Predictions of a model fitted to DFT for real and hypothetical materials (not first-principles results):

[ML-r2SCAN meta-GGA] VSb2 on AlGaN2(10-10): interfacial energy = 1.66 J m-2
[ML-r²SCAN+rVV10] monoclinic Na3Cd2Bi4 (30-1) surface (C2/m, monoclinic): WF = 3.83 eV
[ML-r2SCAN meta-GGA] monoclinic La(SeO4)F (60-1) surface (C2/m, monoclinic), from the bulk band edges: valence band maximum below the vacuum level = 8.64 eV
[ML-r2SCAN meta-GGA] Ti alloyed with Mo (T = 400 K): grain-boundary segregation free energy ΔG_seg = -0.39 eV
[ML-r²SCAN+rVV10] glassy Sn0.74Ge0.26O2 (remark: a learned potential made the glass): formation energy per atom (E_form) = -1.70 eV per atom
[ML-r²SCAN+rVV10] glassy Ti0.66Si0.18W0.16O2.16 (remark: a learned potential made the glass): density = 4.04 g/cm³
[ML-r2SCAN meta-GGA] tetragonal Pd2CuMn3 (P4/mmm, tetragonal): intraband plasma frequency = 4.01 eV
[ML-HSE06 hybrid DFT] orthorhombic Hf2V9In7O37 (P212121, orthorhombic), N substituting for O (remark: further charges may be stable): (0/+1) level relative to the valence band maximum = 1.24 eV